Predictions of a model fitted to DFT for known or invented materials

crystal  space group  method  B [GPa]
Zr3NiIrSiAl3  P-6, #174  ML-r2SCAN  154
Mn9Ni4Ru2Rh9  Cm, #8  ML-r2SCAN  188
ZnAl3O5  P3  ML-r2SCAN  184
RbLuS2  R-3m, #166  ML-r2SCAN+rVV10  51
Sc2TaNi2P10  Fmmm, #69  ML-r2SCAN  124
NaLu(SO4)2  P21/m  ML-r2SCAN  34
B4RhAg3  P4/mmm, #123  ML-r2SCAN  155
Cr4Nb5W  P4/mmm, #123  ML-r2SCAN  182